README: all listed values are machine-learned estimates of what the stated method would give and should not be cited as calculations or measurements. Some random noise has been added.

For reference, the estimated r2SCAN interface segregation energy for the Ni3Ge/Si(001) interface with substitutional Al (remark: an idealized interface) is -1.33 eV.
Result for the H_i defect placed at the CaSi-on-Si(110) interface (remark: an idealized interface), estimated r2SCAN level, minimum segregation energy (interface minus semiconductor interior, at the most favourable site): about -1.3 eV.
For the Cu_i defect at the interface of Pt3Si on SiGe(110) (remark: an idealized interface), the best-site segregation energy (interface minus semiconductor interior) expected from estimated r2SCAN is about -2.5 eV.
Density functional theory with estimated r2SCAN puts the interfacial dopant segregation energy for a single Mg atom replacing Si at the plane of contact between Ga and Si(001) (remark: an idealized interface) at -2.6 eV.
For the amorphous Hf0.7Ga0.3O1.85/SiGe3(001) heterointerface hosting the Fe interstitial (remark: an idealized interface; a learned potential made the glass), the solute segregation energy (energy with the dopant at its preferred interface site less that with it in the semiconductor) at the estimated r2SCAN level of theory is -0.62 eV.
The estimated r2SCAN result for the best-site segregation energy of a single Al interstitial at the plane of contact between ZrGe and Ge(111) (remark: an idealized interface) is about -1.9 eV.
Note that the estimated r2SCAN segregation energy (negative when the best interface site is more stable than a site inside the semiconductor) for the CaGe (CrB type)/Ge(001) interface with one N atom in an interstitial position (remark: an idealized interface) is -2.88 eV.
Evaluating the segregation energy per atom (most stable interface position minus a position inside the semiconductor) for interstitial O at the Si(110) face beneath a layer of W (remark: an idealized interface) with estimated r2SCAN gives -0.92 eV.
The value we adopt for the estimated r2SCAN segregation energy (best interface site versus semiconductor bulk, negative values favour pile-up) of Mg on the Si sublattice at the buried interface of amorphous SnO2-covered Si(001) (remark: an idealized interface; a learned potential made the glass) is about -3.6 eV.
The predicted segregation energy for the Li interstitial where amorphous Hf2La2O7 meets Si(001) (remark: an idealized interface; a learned potential made the glass), using estimated r2SCAN, is -2.10 eV.
The value we adopt for the estimated r2SCAN energy of segregation (dopant at the optimal interface site minus dopant in the semiconductor) of the Nb interstitial at the interface of Pt3Si on SiGe(110) (remark: an idealized interface) is -2.19 eV.
